Provenance: each value below was estimated by a machine-learned model emulating the named method, and none was calculated or measured. Some random noise has been added.

Within ML-estimated HSE06, the binding energy of the added interstitial for the dopant-decorated vacancy Si4V in Ge with a single Co interstitial attached (remark: all defects neutral) comes to about 4.3 eV.
ML-estimated HSE06 | substitutional Si on the Be site immediately neighbouring a single O vacancy in BeO (P63mc) | pair binding energy (neutral charge states, negative if unbound) | about 0.20 eV
The segregation energy for a substitutional Be atom at the interface of CaBi2 on SiGe(001) (remark: an idealized interface), according to ML-estimated r2SCAN, is -1.1 eV.
Using ML-estimated r2SCAN, we find that the dopant segregation energy (positive if the dopant prefers the semiconductor interior to every interface site) for the ErS (relaxed from COD 1527342)/Si(111) heterointerface hosting an interstitial Co atom (remark: an idealized interface) is -1.22 eV.
This section concerns Pd(001) on baddeleyite-type HfO2(-111) with N impurities at 2.3e14 cm⁻² where the two meet (remark: this method failed a lab check: a work of adhesion's change between two substrates), whose interfacial work of separation (both surfaces relaxed, impurity retained by the one that binds it more strongly) in ML-estimated r2SCAN+rVV10 is 1.1 J/m².
The work of separation after relaxation obtained with ML-estimated r2SCAN for Fe(110) on B-ended TiB2(0001) (aluminium diboride structure) with 1.3e15 N atoms per square centimetre between them (remark: not checked against measurements) is 2.0 J/m².
The entry for the Ba_Ge substitutional defect paired with the B interstitial at nearest-neighbour distance in SiGe, ordered as zinc blende (the real alloy is random) records the ML-estimated HSE06 neutral binding energy (referenced to the two isolated neutral defects, positive if pairing is favoured) as about 3.3 eV.
For an interface between NiP3 and Si(110) containing one C atom in an interstitial position (remark: an idealized interface), the segregation energy per atom (most stable interface position minus a position inside the semiconductor) at the ML-estimated r2SCAN level of theory is -1.6 eV.
Result for a single C atom replacing O and an interstitial Cr atom in adjacent positions in the Cu2O lattice, ML-estimated HSE06 level, association energy (energy released on pairing, with all species neutral): about 3.02 eV.
Result for Pd at a site normally held by C next to one Cr atom in place of a host C atom in C, ML-estimated HSE06 level, association energy (energy released on pairing, with all species neutral): about 2.44 eV.
System: an overlayer of Cu(001) on Ta3N5(110) (pseudobrookite structure) with S impurities at 9.8e14 cm⁻² at the buried interface (remark: not checked against measurements); functional: ML-estimated r2SCAN; work of separation (relaxed separated slabs minus the joined interface, per unit area, with the impurity on its preferred side): 0.3 J/m².
We report the ML-estimated r2SCAN interface segregation energy for the Se-on-Si substitution in the interfacial region of YGa2/Si(001) (remark: an idealized interface) as about -2.9 eV.
With ML-estimated r2SCAN, the energy of segregation (dopant at the optimal interface site minus dopant in the semiconductor) for an interface between amorphous Sc2O3 and Si3Ge(001) containing Se occupying one Si site (remark: an idealized interface; a learned potential made the glass) is -1.21 eV.
The predicted stepwise interstitial binding energy for the defect in silicon made by adding a single S interstitial to the Zn3V complex (remark: all defects neutral), using ML-estimated HSE06, is 5.6 eV.
Property: relaxed separation energy per unit area; system: Ru(0001) on rock salt-type NbC(001) with an amount of O equivalent to 0.59 ML trapped beneath the film (remark: not checked against measurements); ML-estimated r2SCAN value: 1.1 J/m².
The table lists the ML-estimated HSE06 pair binding strength (energy by which the neutral pair lies below its separate neutral constituents) for a defect pair in BAs with the Zn interstitial next to the Pt_i defect as about 1.3 eV.
